crystal & space group & case & theory & result \\
\hline
Na$_2$Ca$_4$SbAsO$_2$ & P4/mmm, No. 123 & carriers: both & ML-HSE06 with spin-orbit coupling where it matters, over all directions & electron effective mass 0.237 electron masses \\
AlZnGa$_2$Cu$_2$ & P-3m1, No. 164 & - & ML-r2SCAN & formation energy 0.01 eV per atom \\